# A fitted model's guesses for possibly hypothetical materials

According to ML-r2SCAN meta-GGA, a crystalline MoW electrode on amorphous ZrO2, with 4.5 O/nm² at the interface (remark: a learned potential made the glass) has an unrelaxed work of adhesion of 3.15 J/m2.
According to ML-r2SCAN meta-GGA, a crystalline Ti electrode on amorphous ZrO2, with 7 O/nm² at the interface (remark: a learned potential made the glass) has an unrelaxed work of adhesion of 4.06 J/m2.
According to ML-r2SCAN meta-GGA, crystalline Ti3Au on amorphous ZrO2 (remark: a learned potential made the glass) has an unrelaxed work of adhesion of 4.29 J/m2.
At the ML-r2SCAN meta-GGA level, a largely disordered Al3Au electrode on amorphous Al2O3 (remark: a learned potential made the glass) shows an unrelaxed work of adhesion of 1.99 J/m2.
According to ML-r2SCAN meta-GGA, a W3Fe electrode on amorphous SiO2 (remark: a learned potential made the glass) has an unrelaxed work of adhesion of 1.88 J/m2.
According to ML-r2SCAN meta-GGA, a crystalline TaZr electrode on amorphous HfO2, with 4.5 O/nm² at the interface (remark: a learned potential made the glass) has an unrelaxed work of adhesion of 3.29 J/m2.
According to ML-r2SCAN meta-GGA, a RhSi3 electrode on amorphous Al2O3 (remark: a learned potential made the glass) has an unrelaxed work of adhesion of 1.53 J/m2.
According to ML-r2SCAN meta-GGA, a crystalline NC electrode on amorphous ZrO2 (remark: a learned potential made the glass) has an unrelaxed work of adhesion of 2.05 J/m2.
At the ML-r2SCAN meta-GGA level, a W3Pb electrode on amorphous ZrO2 (remark: a learned potential made the glass) shows an unrelaxed work of adhesion of 0.55 J/m2.
At the ML-r2SCAN meta-GGA level, a TaTi electrode on amorphous SiO2 (remark: a learned potential made the glass) shows an unrelaxed work of adhesion of 3.15 J/m2.
At the ML-r2SCAN meta-GGA level, a crystalline MoScN2 electrode on amorphous ZrO2 (remark: a learned potential made the glass) shows an unrelaxed work of adhesion of 2.20 J/m2.
According to ML-r2SCAN meta-GGA, crystalline IrRu on amorphous HfSiO4 (remark: a learned potential made the glass) has an unrelaxed work of adhesion of 0.86 J/m2.